Machine-learning estimates for known or invented materials (not simulated directly):

Calculations on amorphous As$_{0.07}$Sb$_{0.08}$Te$_{0.6}$Se$_{0.25}$ with an ML model of a learned potential yield a density of 5.47 g cm⁻³.
With an ML model of a learned potential, we obtain for La-doped SiO₂ glass (14 cation % La) a density of 2.75 g cm⁻³.
Calculations on amorphous Mg50Si28Sr22 oxide with an ML model of a learned potential yield a density of 3.28 g cm⁻³.
With an ML model of a learned potential, we obtain for amorphous aluminum silicon oxynitride (Si/(Al+Si) = 0.22, N/(N+O) = 0.26) a density of 2.90 g cm⁻³.
Calculations on amorphous Si$_{0.79}$Y$_{0.12}$Ti$_{0.09}$O$_{1.94}$ with an ML model of a learned potential yield a density of 2.55 g cm⁻³.
Calculations on amorphous silicon aluminum oxynitride (Al/(Si+Al) = 0.09, N/(N+O) = 0.23) with an ML model of a learned potential yield a density of 2.49 g cm⁻³.
Calculations on amorphous Sr47Si28Y25 oxide with an ML model of a learned potential yield a density of 4.17 g cm⁻³.
With an ML model of a learned potential, we obtain for amorphous Ge$_{0.29}$Si$_{0.23}$Se$_{0.48}$ a density of 3.86 g cm⁻³.
Calculations on amorphous Si60Al28Y12 oxynitride with 18% N with an ML model of a learned potential yield a density of 2.93 g cm⁻³.
With an ML model of a learned potential, we obtain for amorphous Y$_{0.38}$Si$_{0.34}$Mg$_{0.28}$O$_{1.53}$ a density of 3.81 g cm⁻³.
Calculations on amorphous Ge$_{0.26}$Si$_{0.05}$Te$_{0.17}$Se$_{0.52}$ with an ML model of a learned potential yield a density of 4.20 g cm⁻³.
With an ML model of a learned potential, we obtain for amorphous Si$_{0.15}$Se$_{0.79}$S$_{0.06}$ a density of 3.52 g cm⁻³.
With an ML model of a learned potential, we obtain for amorphous Si83Ti9La8 oxynitride with 22% N a density of 2.86 g cm⁻³.
With an ML model of a learned potential, we obtain for amorphous Ga$_{0.08}$Te$_{0.45}$Se$_{0.09}$S$_{0.38}$ a density of 4.50 g cm⁻³.
Calculations on amorphous Si45Y42Mg13 oxide with an ML model of a learned potential yield a density of 3.76 g cm⁻³.
With an ML model of a learned potential, we obtain for amorphous Al49Se30Sc21 oxynitride with 22% N a density of 3.65 g cm⁻³.
Calculations on amorphous Al$_{0.8}$Ta$_{0.2}$O$_{1.7}$ with an ML model of a learned potential yield a density of 4.31 g cm⁻³.
With an ML model of a learned potential, we obtain for amorphous Ge$_{0.09}$Sb$_{0.17}$Te$_{0.32}$Se$_{0.42}$ a density of 5.09 g cm⁻³.
Calculations on amorphous As47Si10S19Se24 with an ML model of a learned potential yield a density of 3.55 g cm⁻³.
With an ML model of a learned potential, we obtain for amorphous Al40Si31Sc17Mg12 oxynitride with 27% N a density of 3.00 g cm⁻³.
With an ML model of a learned potential, we obtain for amorphous Ga54S34Si12 a density of 3.82 g cm⁻³.
With an ML model of a learned potential, we obtain for amorphous Ge$_{0.21}$Se$_{0.12}$S$_{0.67}$ a density of 2.52 g cm⁻³.
With an ML model of a learned potential, we obtain for amorphous silicon tantalum oxynitride (Ta/(Si+Ta) = 0.37, N/(N+O) = 0.11) a density of 4.13 g cm⁻³.
Calculations on amorphous Sr49Se38Al13 oxide with an ML model of a learned potential yield a density of 4.04 g cm⁻³.